Machine-learning estimates, not calculations

Formula & Symmetry & System & Method & Result \\
\hline
rhombohedral perovskite lanthanum aluminum oxide & - & B_La-La_Al complex & ML-predicted HSE06 & E_bind (positive = bound) for p-type limit, EF = Ev 1.01 eV \\
m-zirconium oxide & - & Y_Zr-Cuᵢ complex & ML-estimated HSE06 & E_bind (positive = bound) for Y_Zr⁻ + Cuᵢ²⁺ → (Y_Zr–Cuᵢ)⁺ 0.54 eV \\
zinc-blende GaAs & F-43m & As on Ga's site next to In on Ga's site & ML-HSE06 & E_bind (positive = bound) for neutral pair from neutral constituents 0.08 eV \\
zircon-type hafnium orthosilicate & - & Ag_Si-S_O complex & ML-HSE06 & E_bind (positive = bound) for Ag_Si⁻ + S_O⁺ → (Ag_Si–S_O)⁰ 4.04 eV \\
4H-SiC & P63mc & As on C's site next to a vacancy of Si & ML-estimated HSE06 & E_bind (positive = bound) for As_C⁺ + V_Si³⁻ → (As_C–V_Si)²⁻ 3.88 eV \\
alpha-gallium(III) nitride & - & Nb_Ga-Sr_Ga complex & ML-predicted HSE06 & E_bind (positive = bound) for Nb_Ga⁺ + Sr_Ga⁻ → (Nb_Ga–Sr_Ga)⁰ 0.72 eV \\
monoclinic hafnium dioxide & - & Na_Hf-V_Hf complex & ML-HSE06 & E_bind (positive = bound) for neutral pair from neutral constituents 1.56 eV \\
alpha-quartz silicon dioxide & - & C_O-Sb_Si complex & ML-HSE06 & E_bind (positive = bound) for C_O⁰ + Sb_Si⁻ → (C_O–Sb_Si)⁻ 3.06 eV \\
sapphire (aluminium oxide) & - & As_Al-F_O complex & surrogate HSE06 & E_bind (positive = bound) for As_Al³⁻ + F_O⁻ → (As_Al–F_O)⁴⁻ 2.64 eV \\
HfZrO4 & Pc & vacancy of Zr next to a vacancy of Zr, an ordered alloy & ML-estimated HSE06 & E_bind (positive = bound) for V_Zr⁴⁻ + V_Zr⁴⁻ → (V_Zr–V_Zr)⁸⁻ -1.36 eV \\
diamond cubic silicon & Fd3̄m, #227 & Pd_Si-Clᵢ complex & surrogate HSE06 & E_bind (positive = bound) for EF = Ev + Eg/2 0.98 eV \\
argutite (germanium oxide) & - & Ga_Ge-Y_Ge complex & surrogate HSE06 & E_bind (positive = bound) for p-type limit, EF = Ev 0.76 eV \\
zircon (ZrSiO₄) & - & F_O-Sc_Zr complex & ML-HSE06 & E_bind (positive = bound) for F_O⁻ + Sc_Zr⁻ → (F_O–Sc_Zr)²⁻ -0.24 eV \\
molybdenite (molybdenum(IV) sulfide) & P6₃/mmc, #194 & Sr_Mo-Cᵢ complex & ML-predicted HSE06 & E_bind (positive = bound) for Sr_Mo⁻ + Cᵢ⁺ → (Sr_Mo–Cᵢ)⁰ 2.08 eV \\
h-BN & P63/mmc & Mg on B's site next to interstitial Cr & ML-predicted HSE06 & E_bind (positive = bound) for Mg_B⁻ + Crᵢ⁰ → (Mg_B–Crᵢ)⁻ 1.3 eV \\
beta-gallia & C2/m, #12 & C_O-La_Ga complex & surrogate HSE06 & E_bind (positive = bound) for C_O³⁺ + La_Ga⁰ → (C_O–La_Ga)³⁺ 0.34 eV \\
CuAu-I ordered As₂GaIn & - & Ga_In-In_Ga complex, ordered alloy phase & ML-estimated HSE06 & E_bind (positive = bound) for Ga_In⁰ + In_Ga⁰ → (Ga_In–In_Ga)⁰ 0.1 eV \\
tetragonal strontium titanium oxide & - & Al_Ti-Zn_Sr complex & estimated HSE06 & E_bind (positive = bound) for neutral pair from neutral constituents 0.18 eV \\
zinc blende GeSi & - & B_Si-S_Ge complex, ordered alloy phase & ML-predicted HSE06 & E_bind (positive = bound) for neutral pair from neutral constituents 1.33 eV \\
wurtzite zinc(II) oxide & - & C_O-O_Zn complex & ML-predicted HSE06 & E_bind (positive = bound) for C_O²⁺ + O_Zn⁺ → (C_O–O_Zn)³⁺ 4.35 eV \\
zinc blende gallium(III) phosphide & - & Ga_P-Sn_Ga complex & ML-predicted HSE06 & E_bind (positive = bound) for n-type limit, EF = Ec 1.21 eV \\
cubic indium(III) phosphide & F4̄3m, #216 & Li_In-Sn_In complex & surrogate HSE06 & E_bind (positive = bound) for neutral pair from neutral constituents 1.6 eV \\
IGZO & P2/m, #10 & Li_In-Sn_Ga complex, ordered alloy phase & estimated HSE06 & E_bind (positive = bound) for neutral pair from neutral constituents 2.72 eV \\
β-silicon nitride & - & C_Si-Cd_Si complex & estimated HSE06 & E_bind (positive = bound) for n-type limit, EF = Ec -1.62 eV \\
wurtzite aluminum nitride & - & Fe_Al-Sn_Al complex & estimated HSE06 & E_bind (positive = bound) for Fe_Al⁻ + Sn_Al⁺ → (Fe_Al–Sn_Al)⁰ 0.65 eV \\
zinc-blende ZnSe & F-43m & As on Zn's site next to Li on Zn's site & surrogate HSE06 & E_bind (positive = bound) for As_Zn⁰ + Li_Zn⁻ → (As_Zn–Li_Zn)⁻ 0.15 eV \\